Estimates, from a fitted model

ML-estimated rigidity [GPa]:
AlGa7 = 29
Sn-Al compound Sn₀.₆Al₀.₄ = 24
Mn₀.₉₈Mg₀.₀₀₉₇Zn₀.₀₀₀₃Ca₀.₀₁CO₃ = 48
neodymium zinc copper phosphide Nd₂Zn₃Cu₉P₇ = 51
Fe₂.₉₂₅Cd₀.₀₀₂₄Ca₀.₀₇₈₆Cu₀.₀₆₉Al₁.₉Ge₃O₁₂ = 90
Ta₂Ti₄N₄O₇ = 110
Sr₃Al₂Ge₃O₁₂ = 80
In5GaSi2 = 16
SrCuS₂O₆ = 20
Cu-Pb compound Cu₃Pb = 34
MgGeO₂ = 42
B₄N = 210
magnesium phosphide MgP (space group Pbca) = 37
O₇Pd₂Ta₂ = 69
beryllium aluminum boride Be₂AlB₂ = 120
Pt0.05Ir0.95 = 190
Ti₃Si₀.₇₁Ge₀.₂₉C₂ = 140
Cu-Ni-Hg-Pd compound Cu₆Ni₃HgPd₃ = 50
Sr-Ca compound Sr₀.₃Ca₀.₇ = 7.5
BPSr₄O₈ = 40
praseodymium magnesium palladium oxide Pr₂MgPdO₆ = 75
Al0.68In0.12Co6.32W0.88 = 100
SbI₅ = 5.2
Ta-In compound Ta₀.₉₆In₀.₀₄ (space group P6₃/mmc) = 70